Machine-learning estimates:

With ML-r²SCAN+rVV10 shifted to the HSE06 gap, we obtain for LaPS4 (I4/mcm) a predicted onset above band gap of 0.14 eV. With ML-r²SCAN+U shifted to the HSE06 gap, we obtain for V2HfMn2O6 (Pnma, no. 62) a predicted onset above band gap of 0.37 eV.